Surrogate-model predictions

When cubic KH(100) covered by cubic AlAs(111)B is calculated with ML-r2SCAN+rVV10, the interfacial work of separation is 0.99 J m⁻².
When cubic Cs2GeF6(111) covered by hexagonal AlB2(0001) is calculated with ML-r2SCAN+rVV10 (remark: this method failed a lab check: work of separation), the interfacial work of separation is 0.31 J m⁻².